# Properties predicted by machine learning for known or invented materials

| crystal | symmetry | method | remark | result |
|---|---|---|---|---|
| Sc6Al2Re4Ge2B9(001) slab | No. 108 | ML-r2SCAN | - | E_vac − E_F 3.88 eV |
| BaxCa1−xTiO3 (x = 0.5)/LaAlO3 heterostructure grown on KTaO3(001) | - | an ML model of a dielectric-dependent hybrid with spin–orbit coupling | this method failed a lab check | valence band offset of Ba0.5Ca0.5TiO3 with respect to LaAlO3 0.12 eV |